Values estimated by a neural network for known or invented materials

Compound & Space group & Case & Theory & VBM depth below vacuum [eV] \\
\hline
Ag2CuO2 & Immm & (105) surface, from the bulk band edges & ML-r2SCAN & 5.34 \\
SrZrTe3 & Pnma & (0 0 1) surface, from the bulk band edges & ML-r2SCAN+rVV10 & 4.84 \\
Ag2HgGeTe4 & I-4 & (1 1 0) surface, from the bulk band edges & ML-HSE06 & 5.50 \\
CaNbO2N & P21/c & (12-2) surface, from the bulk band edges & ML-HSE06 & 5.99 \\
CaSn2O5 & C2/c & (1 0 0) surface, from the bulk band edges & ML-HSE06 & 7.61 \\
LaSAt & R-3m & (0001) surface, from the bulk band edges & ML-r2SCAN+rVV10 & 6.34 \\
Cd2SnAs4 & Pnma & (001) surface, from the bulk band edges & ML-r2SCAN+rVV10 & 4.74 \\
Ra3CdO4 & Pmn21 & (1 1 0) surface, from the bulk band edges & ML-HSE06 & 3.67 \\
CsTlCuBi2F12 & P-3 & (0001) surface, from the bulk band edges & ML-r2SCAN & 6.62 \\
CdSiP2 & P-4m2 & (112) surface, from the bulk band edges & ML-r2SCAN+rVV10 & 5.21 \\
Ba2Fe2CoTe2O12 & R-3 & (01-15) surface, from the bulk band edges & ML-r2SCAN+U & 6.23 \\
Co3Bi3Sb4S15 & Cm & (221) surface, from the bulk band edges & ML-HSE06 & 5.74 \\
Ta2Ag2As2O11 & P-3m1 & (01-11) surface, from the bulk band edges & ML-HSE06 & 7.84 \\
CoSnTa2O8 & Cmmm & (170) surface, from the bulk band edges & ML-HSE06 & 7.83 \\
Sc2CrF8 & C2/m & (11-1) surface, from the bulk band edges & ML-r2SCAN+U & 5.22 \\
Be15MoO16 & I-42m & (1 1 0) surface, from the bulk band edges & ML-r2SCAN & 3.88 \\
LuYAl2O6 & Ibca & (1 1 0) surface, from the bulk band edges & ML-r2SCAN & 6.36 \\
NSOF7 & P1 & (0 0 1) surface, from the bulk band edges & ML-r2SCAN & 9.67 \\
CsCaCrF6 & Imma & (1 2 1) surface, from the bulk band edges & ML-r2SCAN+U & 6.65 \\
Ag2Pd(SeO4)2 & P-1 & (0 0 1) surface, from the bulk band edges & ML-r2SCAN & 6.51 \\
BaCF & C2/m & (111) surface, from the bulk band edges & ML-HSE06 & 5.74 \\
Y3Ge6N11 & P4bm & (1 0 0) surface, from the bulk band edges & ML-r2SCAN & 5.17 \\
BrOF3 & P321 & (0001) surface, from the bulk band edges & ML-r2SCAN+rVV10 & 8.72 \\
CaSn2O4 & Imma & (3 0 1) surface, from the bulk band edges & ML-r2SCAN & 4.11 \\